Estimates for ideal, clean interfaces

Zr5Ge3 (0001) (P6_3/mcm) on a KNdS2 (0001) (R-3m) substrate was studied in ML-predicted r2SCAN+rVV10 (remark: this method failed a lab check: work of separation), where its work of separation equals 0.77 J/m².
TbZn (110) (Pm-3m) on a NbFeSb (110) (F-43m) substrate was studied in ML-predicted r2SCAN+rVV10 (remark: this method failed a lab check: work of separation), where its work of separation equals 2.72 J/m².
Within ML-predicted r2SCAN+rVV10, CdF2 (111) (Fm-3m) on a BeSe (111)A (F-43m) substrate is found to have a work of separation of 1.46 J/m².
Within ML-predicted r2SCAN+rVV10, P42/mnm CoF2(100) on Fd-3m CoAl2O4(110) is found to have a work of separation of 1.51 J/m².
Cu3Sn (001) (Pmmn) on a LaInO3 (100) (Pnma) substrate was studied in ML-predicted r2SCAN+rVV10 (remark: this method failed a lab check: work of separation), where its work of separation equals 1.22 J/m².
Within ML-predicted r2SCAN+rVV10, CaAg (001) (Cmcm) on a TiSi2 (001) (Cmcm) substrate is found to have a work of separation of 1.69 J/m².
Within ML-predicted r2SCAN+rVV10, I4/mmm Mn2Au(103) on I-42d MgGeP2(110) (remark: this method failed a lab check: work of separation) is found to have a work of separation of 1.98 J/m².
Within ML-predicted r2SCAN+rVV10, Ba3In2O6 (001) (I4/mmm) on a LaAsTe (100) (Pnma) substrate is found to have a work of separation of 1.12 J/m².
Pm-3m NbIr3(110) on Pm-3m LaZn(100) was studied in ML-predicted r2SCAN+rVV10, where its work of separation equals 4.51 J/m².
Within ML-predicted r2SCAN+rVV10, Pnma Ni2Si(100) on Im-3m W(111) is found to have a work of separation of 5.49 J/m².
P63/mmc AlTi4N3(0001) on Pnma YAlO3(110) was studied in ML-predicted r2SCAN+rVV10 (remark: this method failed a lab check: work of separation), where its work of separation equals 2.31 J/m².
Within ML-predicted r2SCAN+rVV10, ZrGe2 (010) (Cmcm) on an YGe3 (021) (Cmcm) substrate is found to have a work of separation of 2.1 J/m².
Within ML-predicted r2SCAN+rVV10, In (110) (I4/mmm) on a Ba2ZnAs2 (010) (Ibam) substrate (remark: this method failed a lab check: work of separation) is found to have a work of separation of 0.84 J/m².
Within ML-predicted r2SCAN+rVV10, LaCu2 (10-11) (P6/mmm) on an IrF3 (10-14) (R-3c) substrate (remark: this method failed a lab check: work of separation) is found to have a work of separation of 3.8 J/m².
Within ML-predicted r2SCAN+rVV10, I-42d CdSiAs2(110) on P4mm BaTiO3(110) is found to have a work of separation of 1.28 J/m².
Ag (001) deposited on BaO-terminated BaSnO3 (001) was studied in ML-predicted r2SCAN+rVV10 (remark: this method failed a lab check: a work of adhesion's change between two substrates), where its work of separation equals 0.63 J/m².
Within ML-predicted r2SCAN+rVV10, LaRu2 (111) (Fd-3m) on a ZrNi3 (0001) (P6_3/mmc) substrate is found to have a work of separation of 3.49 J/m².
Within ML-predicted r2SCAN+rVV10, Co2MnSi (211) (Fm-3m) on a BiOCl (001) (P4/nmm) substrate (remark: this method failed a lab check: work of separation) is found to have a work of separation of 0.58 J/m².
Within ML-predicted r2SCAN+rVV10, HfIr3 (100) (Pm-3m) on a ZnSnP2 (100) (I-42d) substrate (remark: this method failed a lab check: work of separation) is found to have a work of separation of 3.72 J/m².
Within ML-predicted r2SCAN+rVV10, Nb3Sn (110) (Pm-3n) on a GdTaO4 (010) (P2/c) substrate (remark: this method failed a lab check: work of separation) is found to have a work of separation of 1.69 J/m².
Zr5Te6 (10-10) (P-3m1) on a TiAl3 (101) (I4/mmm) substrate was studied in ML-predicted r2SCAN+rVV10, where its work of separation equals 1.85 J/m².
Within ML-predicted r2SCAN+rVV10, ZrIr3 (111) (Pm-3m) on a NbTe2 (10-1) (C2/m) substrate is found to have a work of separation of 1.83 J/m².
Ni2Ge (101) (Pnma) on a Co (0001) (P6_3/mmc) substrate was studied in ML-predicted r2SCAN+rVV10, where its work of separation equals 3.63 J/m².
Ba3MgNb2O9 (0001) (P-3m1) on a NiPS3 (001) (C2/m) substrate was studied in ML-predicted r2SCAN+rVV10, where its work of separation equals 0.57 J/m².
TaSi2 (10-10) (P6_422) on an AgInO2 (01-12) (R-3m) substrate was studied in ML-predicted r2SCAN+rVV10 (remark: this method failed a lab check: work of separation), where its work of separation equals 2.27 J/m².
P6/mmm ZrB2(11-20) on P4/mmm TiAlN2(001) [rock salt (100)] was studied in ML-predicted r2SCAN+rVV10, where its work of separation equals 3.18 J/m².
SrPd5 (11-21) (P6/mmm) on a Nb3Si2 (110) (P4/mbm) substrate was studied in ML-predicted r2SCAN+rVV10, where its work of separation equals 4.04 J/m².
ScPt (110) (Pm-3m) on an AlP (100) (F-43m) substrate was studied in ML-predicted r2SCAN+rVV10 (remark: this method failed a lab check: work of separation), where its work of separation equals 1.98 J/m².
ThRh3 (100) (Pm-3m) on a TaB (111) (Cmcm) substrate was studied in ML-predicted r2SCAN+rVV10, where its work of separation equals 5.11 J/m².
Cmcm YGe(001) on P4/mmm FePt(001) was studied in ML-predicted r2SCAN+rVV10, where its work of separation equals 3.23 J/m².
Within ML-predicted r2SCAN+rVV10, ScPd3 (110) (Pm-3m) on a Co2MnGa (110) (Fm-3m) substrate is found to have a work of separation of 3.85 J/m².
Within ML-predicted r2SCAN+rVV10, F-43m TiPtGe(110) on F-43m BeSe(110) is found to have a work of separation of 1.12 J/m².